Calculated results with some random noise added

The Hf–Mg complex (Hf_In–Mg_In) in cubic In2O3 was studied in approximate hybrid DFT (HSE06), where its charge-state transition level (+/0) referenced to the VBM equals -0.05 eV.
F in an interstitial position (F_i) in monoclinic HfO2 was studied in approximate hybrid DFT (HSE06) (remark: the host may rearrange around F_i(0); F_i can rearrange into a lower defect), where its charge-state transition level (0/-) referenced to the VBM equals 1.4 eV.
Within approximate hybrid DFT (HSE06), a substitutional C impurity at the O site (C_O) in beta-Ga2O3 is found to have a charge-state transition level (4+/0) referenced to the VBM of 1.94 eV.
Within approximate hybrid DFT (HSE06), the Cd–H complex (Cd_Ga–H_i) in GaP is found to have a charge-state transition level (0/2-) referenced to the VBM of 2.24 eV.
Within approximate hybrid DFT (HSE06), the Cl–vacancy complex (Cl_Te–Vac_Te) in CdTe (remark: the host may rearrange around Cl_Te–v_Te(+1)) is found to have a charge-state transition level (3+/+) referenced to the VBM of 0.45 eV.
The Al–Ti complex (Al_Si–Ti_Hf) in zircon-type HfSiO4 was studied in approximate hybrid DFT (HSE06), where its charge-state transition level (2-/3-) referenced to the VBM equals 6.59 eV.
F on O's site next to a vacancy of N in Si2N2O (Cmc21) was studied in approximate hybrid DFT (HSE06) (remark: F_O–v_N(0) can rearrange into a lower defect; F_O–v_N can rearrange into a lower defect), where its charge-state transition level (2+/0) referenced to the VBM equals 2.37 eV.
Within approximate hybrid DFT (HSE06), the N–vacancy complex (N_O–Vac_La) in hexagonal La2O3 (remark: N_O–v_La(+4) may not be converged) is found to have a charge-state transition level (4+/2+) referenced to the VBM of 1.62 eV.
Within approximate hybrid DFT (HSE06), the Hf–Zr complex (Hf_Y–Zr_Y) in bixbyite Y2O3 is found to have a charge-state transition level (2+/+) referenced to the VBM of 4.49 eV.
The P–vacancy complex (P_Si–Vac_O) in α-quartz SiO2 was studied in approximate hybrid DFT (HSE06) (remark: the host may rearrange around P_Si–v_O(+2)), where its charge-state transition level (2+/+) referenced to the VBM equals 1.64 eV.
C on O's site next to Ga on Zr's site in monoclinic ZrO2 (P21/c) was studied in approximate hybrid DFT (HSE06) (remark: the host may rearrange around C_O–Ga_Zr(+5); C_O–Ga_Zr(+5) may not be converged), where its charge-state transition level (5+/3+) referenced to the VBM equals 2.23 eV.
Within approximate hybrid DFT (HSE06), the Be–Fe complex (Be_Ga–Fe_Ga) in GaN is found to have a charge-state transition level (-/2-) referenced to the VBM of 2.92 eV.
Within approximate hybrid DFT (HSE06), the Na–H complex (Na_Ca–H_i) in fluorite CaF2 is found to have a charge-state transition level (+/0) referenced to the VBM of 0.7 eV.
A Si vacancy defect (Vac_Si) in 3C-SiC was studied in approximate hybrid DFT (HSE06) (remark: v_Si(+1) can rearrange into a lower defect; v_Si can rearrange into a lower defect), where its charge-state transition level (+/0) referenced to the VBM equals -0.31 eV.
A substitutional Au impurity (Au_Si) in Si was studied in approximate hybrid DFT (HSE06) (remark: at or just beyond a band edge in HSE06), where its charge-state transition level (2+/+) referenced to the VBM equals -0.4 eV.
The Ge–O complex (Ge_C–O_C) in C (Fd-3m) was studied in approximate hybrid DFT (HSE06), where its charge-state transition level (+/0) referenced to the VBM equals 2.3 eV.
The N–Nb complex (N_Se–Nb_W) in 2H-WSe2 was studied in approximate hybrid DFT (HSE06), where its charge-state transition level (-/2-) referenced to the VBM equals 0.65 eV.
Within approximate hybrid DFT (HSE06), the Mg–F complex (Mg_Zn–F_i) in InGaZnO4 (P2/m) (alloy in an ordered configuration) (remark: Mg_Zn–F_i(+1) can rearrange into a lower defect; Mg_Zn–F_i can rearrange into a lower defect; the host may rearrange around Mg_Zn–F_i(+1)) is found to have a charge-state transition level (+/0) referenced to the VBM of 0.02 eV.
Within approximate hybrid DFT (HSE06), Ga on Sn's site in α-SnO (P4/nmm) is found to have a charge-state transition level (+/0) referenced to the VBM of -0.32 eV.
The N–W complex (N_O–W_Hf) in ordered Hf0.5Zr0.5O2 (Pc) (alloy in an ordered configuration) was studied in approximate hybrid DFT (HSE06) (remark: a level of N_O–W_Hf may be missing), where its charge-state transition level (0/-) referenced to the VBM equals 3.65 eV.